Estimates, from a fitted model

# ML-estimated formation enthalpy [eV/atom]; ML-estimated Debye temperature [K]; ML-estimated volume per atom [Å³]; ML-estimated shear modulus [gigapascals]; ML-estimated thermal conductivity [W/(m K)]
Br6H4NW = -0.52 140 21.7 6.0 1.08
Tb3Si2S8Br = -1.69 280 22.2 27 1.01
Tb3SbO3 = -3.09 290 18.92 43 1.80
NaH2BrO = -1.36 260 15.35 11 1.41
OCo3 = -0.46 400 10.46 61 13.6
Rb2WO0.88Br5.12 = -1.49 120 31.2 7.1 0.52
dithallium triselenide = -0.23 130 28.1 9 0.54
Ca2GeO5 = -2.66 450 14.21 38 3.82